In place of calculations or measurements, all entries below give a machine-learned model's estimate of what the named method would yield. Some random noise has been added.

Density functional theory with surrogate HSE06 puts the binding energy (separated minus paired, all defects neutral) for the Ag adatom next to the B-on-W substitution in monolayer WSe2 at 2.0 eV.
For the interfacial segregation energy of Al on a host lattice site sitting between the amorphous SiO2 film and the SiGe3(001) surface (remark: an idealized interface; a learned potential made the glass), surrogate r2SCAN yields -0.6 eV.
The pair dissociation energy (energy needed to split the neutral pair into isolated neutral defects) that surrogate HSE06 assigns to a defect pair in SiGe (F-43m) with the Zr interstitial next to the Li-on-Si substitution is 3.1 eV.
When an interface holding F at 7.8 atoms per nm² between Cu(111) and HfN(001) (rock salt structure) (remark: not checked against measurements) is treated with surrogate r2SCAN, the relaxed adhesion energy (work per area to split the interface, minimized over which surface keeps the impurity) is 0.2 J/m2.
We report the surrogate r2SCAN dopant segregation energy (best interface site relative to the semiconductor interior, negative if the interface is preferred) for one Au atom in an interstitial position at the Pb/Si(001) interface (remark: an idealized interface) as -2.8 eV.
The table lists the surrogate HSE06 defect binding energy (pair and separate parts all uncharged, positive means bound) for a pair of adjacent defects in ZnS comprising the W_Zn substitutional defect and one Bi atom in place of a host S atom as 3.2 eV.
Here the binding energy (drop in energy from two distant neutral defects to one neutral pair) for substitutional Bi on the O site and an interstitial Ta atom on neighbouring sites in zircon, ZrSiO4 is given by surrogate HSE06 as about 3.7 eV.
The predicted interfacial work of separation (both surfaces relaxed, impurity retained by the one that binds it more strongly) for the RuAl(110)/β-YF3-type YF3(001) junction incorporating Cl impurities at 8.0e14 cm⁻² (remark: this method failed a lab check: a work of adhesion's change between two substrates), using surrogate r2SCAN+rVV10, is 0.39 J/m².
The surrogate HSE06 binding energy (cost of moving the two defects far apart, all species neutral) for the nearest-neighbour configuration of the C_O substitutional defect and C at a site normally held by O in GeO2 (P42/mnm) is 2.2 eV.
If surrogate HSE06 is used for a defect pair in Si with an extra Ti atom between lattice sites next to a single O atom replacing Si, the resulting complex binding energy (sum of the two neutral formation energies minus that of the neutral pair) is 2.2 eV.
The entry for an overlayer of In(101) on ZrO2(001) (tetragonal zirconia structure) with 1.00 ML of Ti at the buried interface (remark: this method failed a lab check: a work of adhesion's change between two substrates) records the surrogate r2SCAN+rVV10 film-substrate work of separation (including relaxation, with the impurity remaining on the surface where it is more stable) as 1.8 J/m2.
System: Si (Fd-3m) containing the S_i defect attached to a vacancy with four Sn on neighbouring lattice sites; functional: surrogate HSE06; attachment energy (one extra neutral interstitial joining a neutral cluster, positive if bound): 3.26 eV.
This section concerns Sn(100)/LaGaO3(120) (orthorhombic perovskite structure) with a sheet density of 1.4e15 C atoms per cm² between film and substrate (remark: not checked against measurements), whose relaxed work of separation in surrogate r2SCAN is 0.03 J/m².
As for W at an interstitial site at the interface of Zn on Si(110) (remark: an idealized interface), the segregation energy (final minus initial energy as the dopant leaves the semiconductor interior for the best interface site) with surrogate r2SCAN comes out at about -2.0 eV.
